Properties predicted by machine learning for possibly hypothetical materials:

amorphous As10Si11Te61Se18 was studied in an ML model of a learned potential, where its density equals 4.90 g/cm³.
the Bi₂Se₃ (0001)/Mg₃Sb₂ (0001) heterojunction, coincidence cell 2 was studied in ML-r²SCAN+rVV10 with HSE06 band edges, where its valence offset (film less substrate) equals -1.29 eV.
Within ML-r2SCAN meta-GGA, CuMnO2 (space group C2/m) is found to have an electronic permittivity of 6.99.
Within ML-r²SCAN+U, Ti₃Ag₈Ru₈O₃₀ (space group P3m1) is found to have a plasma frequency of 1.02 eV.
amorphous SiO2/HfO2 with an oxide layer of 75% Ho and 25% Eu was studied in ML-r2SCAN meta-GGA (remark: a learned potential made the glass; this method failed a lab check; the HfO2 is largely crystalline), where its threshold shift equals -0.374 V.
The (111) surface of Mn2OsB2 (space group P4/mbm) was studied in ML-r2SCAN meta-GGA, where its surface energy equals 2.67 J/m².
Within ML-r²SCAN+rVV10 with HSE06 band edges, Fm-3m K2PtCl6(111) on Fd-3m Si(111), fit 2 is found to have a valence offset (film less substrate) of -1.40 eV.
NaLi₂Lu₃P₆O₂₁ (space group P2₁) was studied in ML-r2SCAN meta-GGA, where its electronic permittivity equals 2.61.
IrCu₄Zn₃ (space group Immm) was studied in ML-r2SCAN meta-GGA, where its shear modulus equals 55 GPa.
YTcSbO (space group P4/nmm) was studied in ML-r2SCAN meta-GGA, where its formation energy equals -1.80 eV per atom.
A dilute Y dopant in metallic rhodium (space group Fm3̄m) was studied in ML-r2SCAN meta-GGA, where its heat of solution from its element equals -1.12 eV.
Within ML-HSE06 hybrid DFT, substitutional praseodymium on the cadmium site in CdIn₂GeAs₄ (space group I4̄2m) (remark: further charges may be stable; 4f levels left out) is found to have a transition level above valence band (+1/0) of 0.47 eV.
Within ML-r²SCAN+rVV10, the TiSe₂–PtSe₂ monolayer interface is found to have a unrelaxed work of separation of 0.28 J/m².
Within ML-r2SCAN meta-GGA, Ti₂Rh₂TeSb (space group Pm) is found to have an electron effective mass of 1.37 electron masses.
Within ML-r2SCAN meta-GGA, a film of Ni₂In₃ on Si (110), with interfacial P is found to have an interface energy of 0.63 J/m².
glassy La₀.₄₅Si₀.₃₆Y₀.₁₃Ti₀.₀₆OxNy (N/(N+O) = 0.31) was studied in ML-r2SCAN meta-GGA (remark: a learned potential made the glass), where its formation energy equals -2.80 eV/atom.